Estimated by a model fitted to DFT

We ran surrogate r2SCAN+rVV10 on Pa (101) [I4/mmm]/Pt₂Te₃ (0001) [R3̄m] and found that its work of separation is 1.89 J/m².
When Cd (101̄1) [P6₃/mmc]/NaInS₂ (101̄1) [R3̄m] is calculated with surrogate r2SCAN+rVV10 (remark: this method failed a lab check: work of separation), the work of separation is 0.55 J/m².
We ran surrogate r2SCAN+rVV10 on PdCu₃ (111) [Pm3̄m]/NaI (100) [Fm3̄m] (remark: this method failed a lab check: work of separation) and found that its work of separation is 0.65 J/m².
We ran surrogate r2SCAN+rVV10 on Pm-3m TmTl(110) on Pnma Ir2Si(010) and found that its work of separation is 3.52 J/m².
When P-43m Cu3NbS4(100) on Fm-3m SrO(100) is calculated with surrogate r2SCAN+rVV10, the work of separation is 0.9 J/m².
When Mo (100) [Im3̄m]/Zr (101̄1) [P6₃/mmc] is calculated with surrogate r2SCAN+rVV10, the work of separation is 5.1 J/m².
We ran surrogate r2SCAN+rVV10 on Ti₉Se₂ (010) [Pbam]/Cs₂P₃ (001) [Fmmm] (remark: this method failed a lab check: work of separation) and found that its work of separation is 0.36 J/m².
When Li (100) [Im3̄m]/C (100) [Fd3̄m] is calculated with surrogate r2SCAN+rVV10 (remark: this method failed a lab check: work of separation), the work of separation is 3.42 J/m².
We ran surrogate r2SCAN+rVV10 on Ba₂Nb₅O₉ (001) [P4/mmm]/SiSe₂ (110) [Ibam] (remark: this method failed a lab check: work of separation) and found that its work of separation is 0.68 J/m².
We ran surrogate r2SCAN+rVV10 on Pm-3m HoTl(110) on F-43m BeSe(110) (remark: this method failed a lab check: work of separation) and found that its work of separation is 1.22 J/m².
When GeTe (111) [Fm3̄m]/RbDyS₂ (0001) [R3̄m] is calculated with surrogate r2SCAN+rVV10, the work of separation is 0.6 J/m².
When HfMo₂ (110) [Fd3̄m]/NbRuSb (110) [F4̄3m] is calculated with surrogate r2SCAN+rVV10 (remark: this method failed a lab check: work of separation), the work of separation is 3.87 J/m².